# Output of a DFT surrogate for real and hypothetical materials (not calculations)

Crystal; Space group; System; Theory; Remark; Result
tetragonal Ta8InBi; I4mm; (001) facet; ML-r2SCAN+rVV10; -; work function 4.09 eV
Sn2P2S3O3; P31; S and Sn on each other's sites, charge: 0; ML-r2SCAN meta-GGA; -; energy to exchange two nearby atoms 3.10 eV
orthorhombic CaAsPS6; Fddd; -; ML-r2SCAN+rVV10; -; bulk modulus 20.3 GPa
Mo-terminated Mo2B(001) (CuAl2 type)/Ni(001) interface; -; -; ML-r2SCAN+rVV10; this method failed a lab check; work of separation 5.39 J/m²
NiAs/Ga2AsP(110) interface; -; -; ML-r2SCAN meta-GGA; -; interface energy 0.93 J/m²
orthorhombic HfIrZn; Cmcm; (131) facet; ML-r2SCAN meta-GGA; -; surface energy 1.87 J/m2
Th2Zn17; R-3m; -; ML-r2SCAN meta-GGA; -; plasma frequency 3.98 eV
rhombohedral Mg3ZnCl8; R-3m; -; ML-r2SCAN+rVV10; -; shear modulus 13.4 GPa
orthorhombic ZrIn3; Pmmn; (211) facet; ML-RPBE; -; adsorption energy of O by RPBE -1.32 eV
monoclinic Pt4AuIn; P21/m; (102) facet; an ML model of the study of adsorption in HSE06+D4 (starting from r2SCAN+rVV10's structures); -; adsorption energy of H by HSE06+D4 -0.80 eV
ScSn4Zn2Cu; R-3m; -; ML-r2SCAN meta-GGA; -; plasma frequency 5.59 eV
hexagonal aluminum antimonide (AlSb); P63mc; Mg_Al defect, in the growth limit that most favours this defect; ML-r2SCAN+rVV10 with HSE06 band edges; further charges may be stable; formation energy with Fermi level in mid gap 0.07 eV
rhombohedral Cu3Ni2Te5; R-3m; (11-20) facet; ML-r2SCAN meta-GGA; -; surface energy 0.37 J/m2
Na5Sr4Zn4; I4/m; neutral Na vacancy, Na-rich; ML-r2SCAN meta-GGA; -; formation energy 0.40 eV
monoclinic Ag2CdSiTeSe3; Cm; -; ML-r2SCAN meta-GGA; -; electronic permittivity 7.77
magnesium titanium calcium oxynitride glass (Ti/(Mg+Ti+Ca) = 0.1, Ca/(Mg+Ti+Ca) = 0.07, N/(N+O) = 0.2); -; -; ML-r2SCAN meta-GGA; a learned potential made the glass; static dielectric constant 12.1